compound, symmetry, system, method, remark, result
a-Ge15Sb73Si12, -, -, ML-r2SCAN+D3, a learned potential made the glass, formation energy 0.0 eV/atom
Ag3K14NO27Si8, "Pm, No. 6", -, ML-DFT-HSE06, -, estimated band gap 3.0 eV
NbAu2(11-20)/TlCl(110) contact, -, -, ML-r2SCAN+rVV10 with HSE06 band edges, this method failed a lab check, electron barrier 0.3 eV
As4In5P, "R3m, No. 160", H interstitial (H_i), "an ML model of the study of a defect (r2SCAN, against HSE06's band edges)", further charges may be stable, "defect's formation energy in mid-gap, under the growth that favours it 1.3 eV"
"CaCl2(010) on SnO2(100), fit 2", -, -, ML-r2SCAN+rVV10, this method failed a lab check, work of separation 0.9 J/m²
C16FeTi15, "Im-3m, No. 229", -, ML-DFT-r2SCAN, -, estimated band gap 0.0 eV
Pt3Sn/BP(001) interface, -, -, ML-r2SCAN with HSE06 band edges, this method failed a lab check, electron barrier 1.3 eV
Li4O5, "I-42m, No. 121", -, ML-r2SCAN+rVV10, -, bulk modulus 65 GPa
P213 CoSi(110) on Pmc21 AlGaN2(100) [wurtzite (11-20)], -, -, ML-r2SCAN+rVV10, this method failed a lab check, work of separation 2.2 J/m²
a-Ta0.44Si0.29La0.27OxNy (N/(N+O) = 0.4), -, -, ML-DFT-r2SCAN, a learned potential made the glass, formation energy -2.4 eV/atom
ZrC(100) contact to 1L-SnS2, -, -, ML-r2SCAN+rVV10, -, unrelaxed work of separation 0.9 J/m²
AlGeO3, "P-31m, No. 162", O-site vacancy (VO), ML-DFT-HSE06, further charges may be stable, transition level above valence band (0/-1) 4.8 eV
Ag9Ba3Cd2, "Immm, No. 71", -, ML-DFT-r2SCAN, -, plasma frequency 3.7 eV
Ba3O7Ti2, "P4_2/mnm, No. 136", temp. 300 K, ML-r2SCAN+rVV10, -, isotopically pure lattice thermal conductivity 4 W/(m K)
Ra4Se3S, Pmn21, "F on S's site, in the growth that favours it most", ML-r2SCAN+rVV10 with HSE06 band edges, further charges may be stable, formation energy with Fermi level in mid gap -0.3 eV
CuGa11HfY2, "P4/mmm, No. 123", -, ML-DFT-r2SCAN, -, bulk modulus 83 GPa
AsPSe3, "P2_1/c, No. 14", As-site vacancy (VAs), ML-DFT-HSE06, further charges may be stable, transition level above valence band (0/-1) 0.8 eV
K4Na8Mo2WO15, Immm, -, ML-r2SCAN+U, -, mean electron mass 10 m_e
interface of In0.75Al0.25As with InP grown on GaSb(001), -, -, ML-HSE06+SOC, this method failed a lab check, hole barrier from the first layer into the second 0.2 eV
As6MnSr3Zn2, "I4mm, No. 107", -, ML-DFT-r2SCAN, -, estimated band gap 0.0 eV
P63mc BeO(11-20) on R3m InSe(0001), -, -, ML-r2SCAN+rVV10, this method failed a lab check, work of separation 0.3 J/m²
Pd(111)/CaTiO3(001), -, -, ML-r2SCAN+rVV10 with HSE06 band edges, -, electron barrier 0.7 eV
ZrC(100) contact to 1L-ZrNCl, -, -, ML-r2SCAN+rVV10, -, unrelaxed work of separation 0.5 J/m²
O2Sr, "Ia-3d, No. 230", -, "ML-r2SCAN, without spin-orbit coupling, over all directions", -, mean electron mass 0.9 m_e
Sr3ZnGa2, Cmmm, -, ML-DFT-r2SCAN, -, shear modulus 21 GPa
AlN3Ti2, "P-3m1, No. 164", -, "ML-r2SCAN, quasi-harmonic to first order", -, mean linear thermal expansion at 300 K by r2SCAN 8 10⁻⁶/K
a-Si0.66La0.24Al0.1O1.83, -, -, an ML model of a learned potential, -, density 3.3 g/cm³
Ca2Cu3Ga2, "C2/m, No. 12", -, ML-DFT-r2SCAN, -, bulk modulus 63 GPa
amorphous Ge57Y29Mg14 oxynitride with 39% N, -, -, ML-DFT-r2SCAN, a learned potential made the glass, formation energy -2.0 eV/atom
MgSnF6·6H2O, "P-1, No. 2", -, ML-r2SCAN+U+rVV10, -, estimated band gap 5.3 eV
NPtSn3, "R-3c, No. 167", "neutral N-site vacancy (VN), μ_N at the N-rich limit", ML-DFT-r2SCAN, -, defect formation energy 0.5 eV
a-Mg0.51P0.49O1.735, -, -, ML-r2SCAN with HSE06's shift, a learned potential made the glass; this method failed a lab check, estimated Tauc gap 6.7 eV